Surrogate-model predictions

zinc-blende GaSb, extra, interstitial beryllium atom beside cadmium in place of one gallium atom; ML-predicted HSE06; binding energy associated with Cd_Ga(-1) + Be_i(0) → Cd_Ga–Be_i(-1) 0.17 eV
3C-SiC [F-43m], 1NN complex of B at a site normally held by Si with the Ag_Si substitutional defect; surrogate HSE06 (remark: shallow levels aren't counted); thermodynamic +1/0 level above the valence band 0.06 eV